Surrogate-model predictions

ML-predicted r2SCAN+rVV10 gives In(101) on top of cubic GeTe(110) (remark: this method failed a lab check: work of separation) a work of separation of 0.7 J/m².
ML-predicted r2SCAN+rVV10 predicts that Pm-3n Nb3Te(111) on P-3m1 Ge2Sb2Te5(0001) (remark: this method failed a lab check: work of separation) has a work of separation of 2.5 J/m².